Predictions of a model fitted to DFT for possibly hypothetical materials

Compound; Space group; Method; Predicted band gap [eV]
TiBi2Sb4PbS13; P2_1/m; ML-DFT-HSE06; 1.43
KYTe2S6; P-1; ML-DFT-HSE06; 2.05
MnCd3Ge7P14S32; R-3m; ML-DFT-HSE06; 2.19
Ga2HfTaN5; Ima2; ML-DFT-HSE06; 2.06
HgZnSeS; I2_12_12_1; ML-HSE06 with spin-orbit coupling; 1.17
Ce2H2ICl3; P3m1; ML-DFT-HSE06; 3.87
K2CsCoCl5; P4/mmm; ML-DFT-HSE06; 4.39
ZnGe2As3; P-3; ML-DFT-HSE06; 0.44
Li3PO4; Pmn21; ML-DD-r2SCANH; 10.72
Cr2Ru2O11; R32; ML-DFT-HSE06; 1.73
Rb2ZnTiSe4; Fddd; ML-DFT-HSE06; 2.77
(NH4)8(SeBr5Cl)(SeBr6)3; P4mm; ML-HSE06+D3; 2.50
MgZn6Te7; R3; ML-DFT-HSE06; 2.38
Fr2NaLu3F12; R-3m; ML-DFT-HSE06; 8.13
Cu2MgIn2S5; C222_1; ML-DFT-HSE06; 1.62
Rb3CoFe3As8; P3m1; ML-DFT-HSE06; 0.05
Sr4GaGeAsSe5S4; Cmc2_1; ML-DFT-HSE06; 2.16
Bi6SeSCl14; Pm; ML-DFT-HSE06; 2.90
Ti7CrIn2N10; C2/m; ML-DFT-HSE06; 0.00
La2Co(SO4)2(TeO3)2; P-1; ML-DFT-HSE06; 4.71
(C3H6O)(Br2); C2/c; ML-DFT-HSE06; 4.34
Li2SiS3; Cmc2_1; ML-DFT-HSE06; 4.19
Nb2P3; Fddd; ML-DFT-HSE06; 0.00
K3Hg2Cl2F5; I4/mmm; ML-DFT-HSE06; 3.03